{"formula": "orthorhombic Ca4PdPtO8", "sg": "Pnma", "case": "native O interstitial, at the chemical potential limit most favorable to the defect", "xc": "ML-r2SCAN with HSE06 band edges", "remark": "further charges may be stable", "formation energy with the Fermi level at midgap [eV]": 1.92}
{"formula": "trigonal Ba3ZnSb2O9", "sg": "P-3m1", "case": "Zn on the Ba site, at the chemical potential limit most favorable to the defect", "xc": "ML-r2SCAN with HSE06 band edges", "remark": "further charges may be stable", "formation energy with the Fermi level at midgap [eV]": 2.32}
{"formula": "trigonal NdLuF6", "sg": "P321", "case": "native F interstitial, at the chemical potential limit most favorable to the defect", "xc": "ML-r2SCAN with HSE06 band edges", "remark": "further charges may be stable", "formation energy with the Fermi level at midgap [eV]": -0.50}
{"formula": "rhombohedral GaAlSb2", "sg": "R3m", "case": "native Al interstitial, at the chemical potential limit most favorable to the defect", "xc": "ML-r2SCAN+rVV10 with HSE06 band edges", "remark": "further charges may be stable", "formation energy with the Fermi level at midgap [eV]": 2.46}
{"formula": "GeO", "sg": "Pca21", "case": "Cl on O's site, in the growth that favours it most", "xc": "ML-r2SCAN+rVV10 with HSE06 band edges", "remark": "further charges may be stable", "formation energy with the Fermi level at midgap [eV]": 2.04}
{"formula": "Bi2(TeO3)3", "sg": "P21/c", "case": "Sn on Bi's site, in the growth that favours it most", "xc": "ML-r2SCAN with HSE06 band edges", "remark": "further charges may be stable", "formation energy with the Fermi level at midgap [eV]": 1.49}
{"formula": "La3AcO6", "sg": "R-3", "case": "La vacancy, in the growth that favours it most", "xc": "ML-r2SCAN with HSE06 band edges", "remark": "further charges may be stable", "formation energy with the Fermi level at midgap [eV]": 1.73}
{"formula": "hexagonal MgMoN2", "sg": "P63/mmc", "case": "N-site Si, at the chemical potential limit most favorable to the defect", "xc": "ML-r2SCAN with HSE06 band edges", "remark": "further charges may be stable", "formation energy with the Fermi level at midgap [eV]": 5.71}
{"formula": "monoclinic BaP3", "sg": "P21/c", "case": "interstitial B atom", "xc": "an ML model of the study of a defect (r2SCAN, against HSE06's band edges)", "remark": "further charges may be stable", "ΔHf of the defect at EF = E_VBM + Eg/2 in its most favorable growth limit [eV]": 2.40}
{"formula": "CaAl4O7", "sg": "C2/c", "case": "Li on Ca's site, in the growth that favours it most", "xc": "ML-r2SCAN with HSE06 band edges", "remark": "further charges may be stable", "formation energy with the Fermi level at midgap [eV]": 1.20}
{"formula": "orthorhombic Ca2HfO4", "sg": "Pbam", "case": "Hf-site Y, at the chemical potential limit most favorable to the defect", "xc": "ML-r2SCAN with HSE06 band edges", "remark": "further charges may be stable", "formation energy with the Fermi level at midgap [eV]": -0.23}
{"formula": "monoclinic BaPt2P3", "sg": "P21/c", "case": "P-site Sn, at the chemical potential limit most favorable to the defect", "xc": "ML-r2SCAN with HSE06 band edges", "remark": "further charges may be stable", "formation energy with the Fermi level at midgap [eV]": 0.99}
{"formula": "cubic RuS2", "sg": "Pa-3", "case": "S-site P, at the chemical potential limit most favorable to the defect", "xc": "ML-r2SCAN with HSE06 band edges", "remark": "further charges may be stable", "formation energy with the Fermi level at midgap [eV]": 1.13}
{"formula": "monoclinic K2BeSiS4", "sg": "C2/c", "case": "interstitial Pt atom, at the chemical potential limit most favorable to the defect", "xc": "ML-r2SCAN+rVV10 with HSE06 band edges", "remark": "further charges may be stable", "formation energy with the Fermi level at midgap [eV]": 2.15}
{"formula": "tetragonal Ag2MgSnS4", "sg": "I-4", "case": "Mg-site Li, at the chemical potential limit most favorable to the defect", "xc": "ML-r2SCAN with HSE06 band edges", "remark": "further charges may be stable", "formation energy with the Fermi level at midgap [eV]": 0.28}
{"formula": "tetragonal Ba4AsTe2Br", "sg": "I4/mmm", "case": "interstitial H atom, at the chemical potential limit most favorable to the defect", "xc": "ML-r2SCAN+rVV10 with HSE06 band edges", "remark": "further charges may be stable", "formation energy with the Fermi level at midgap [eV]": 1.15}
{"formula": "MgMo2O7", "sg": "P21/c", "case": "interstitial C", "xc": "an ML model of the study of a defect (r2SCAN, against HSE06's band edges)", "remark": "further charges may be stable", "ΔHf of the defect at EF = E_VBM + Eg/2 in its most favorable growth limit [eV]": 3.87}
{"formula": "Mg2Ti3S8", "sg": "P63mc", "case": "interstitial S, in the growth that favours it most", "xc": "ML-r2SCAN with HSE06 band edges", "remark": "further charges may be stable", "formation energy with the Fermi level at midgap [eV]": 0.94}
{"formula": "orthorhombic Ta2Pd3Se8", "sg": "Pbam", "case": "Pd-site Ti, at the chemical potential limit most favorable to the defect", "xc": "ML-r2SCAN with HSE06 band edges", "remark": "further charges may be stable", "formation energy with the Fermi level at midgap [eV]": 0.79}
{"formula": "orthorhombic ScLuO3", "sg": "Pna21", "case": "Lu vacancy defect, at the chemical potential limit most favorable to the defect", "xc": "ML-r2SCAN with HSE06 band edges", "remark": "further charges may be stable", "formation energy with the Fermi level at midgap [eV]": -0.03}
{"formula": "rhombohedral ZnTiO3", "sg": "R3c", "case": "Zn vacancy defect, at the chemical potential limit most favorable to the defect", "xc": "ML-r2SCAN with HSE06 band edges", "remark": "further charges may be stable", "formation energy with the Fermi level at midgap [eV]": 0.99}
{"formula": "monoclinic Er3In5S12", "sg": "C2/m", "case": "S-site N, at the chemical potential limit most favorable to the defect", "xc": "ML-r2SCAN with HSE06 band edges", "remark": "further charges may be stable", "formation energy with the Fermi level at midgap [eV]": 2.29}
{"formula": "monoclinic C16H16ClNO3", "sg": "P21", "case": "native O interstitial, at the chemical potential limit most favorable to the defect", "xc": "ML-r2SCAN+rVV10 with HSE06 band edges", "remark": "further charges may be stable", "formation energy with the Fermi level at midgap [eV]": 1.62}
{"formula": "monoclinic Li3CuBeS3", "sg": "Cm", "case": "Cu on the S site, at the chemical potential limit most favorable to the defect", "xc": "ML-r2SCAN with HSE06 band edges", "remark": "further charges may be stable", "formation energy with the Fermi level at midgap [eV]": 2.84}